Estimates, from a fitted model

Columns: ML-estimated bulk modulus K [GPa]; ML-estimated melting point [kelvins]
Co₂.₇₂₁Fe₀.₀₅Ru₀.₂₀₃O₄ (Fd3̄m, no. 227) = 196 1630
HOBr = 10.6 274
Gd2VGaO6 = 170 2106
PrMnS3 = 74 1591
Li₃V₂N₃O₁₂ = 30.2 618
Cu4Si2O7(OH)2 = 81 1282
PdF = 88 1015
Ba₀.₉₂Ni₄Sb₈.₃₂Si₃.₆₈ (Im3̄, no. 204) = 89 1151
EuCrSb₃ = 53 1148
SiI₂O₇ = 38.2 741
Rb3SI = 14.0 933
Y1.3Fe0.7O3 = 149 2138
Li₂C = 46.0 1123
TbMn₃Si₆NiGe₂ = 133 1409
Bi₂Nb₃Te₆ = 54 1370
Hf₂ZnAg₂P₂O₁₁ = 111 1452
AlNi₂ = 172 1498
Eu0.96Gd0.04Pd3B0.48 = 131 1511
Fe₃CoIr₃Pd = 213 1701
Fe₃P₀.₂S₀.₈ = 138 1242
Pr₀.₀₅Nd₀.₉₅ = 32.4 1219
Sb₁₃Au₄₁ = 107 855
Zn₀.₇₄Fe₀.₁₈Mg₀.₀₆Co₀.₀₂Al₁.₉₉O₄ = 212 2014
TbEu(VO₄)₂ = 124 1909
CeGaSi2 = 85 1448
TiCoGe = 168 1622
LiLa₂Si₂Se₄ (Cmmm, no. 65) = 52 1423
B3Fe2 = 246 1841
KFe₁.₃₆Co₀.₆₄As₂ = 44.4 1278
Al₂Si₀.₉₃₅O₅.₆₇F₀.₃₃H₀.₄₀₈ = 167 1617
TiGa₄ = 89 1006
FeBrO = 32.6 1016